Calculated results with some random noise added

| crystal | system | method | remark | equilibrium binding energy at mid-gap [eV] |
|---|---|---|---|---|
| monoclinic HfO2 | 1NN complex of Mg substituting for Hf with a single Ca atom replacing Hf | approximate HSE06 | Ca_Hf–Mg_Hf(-4) may not be converged | -0.46 |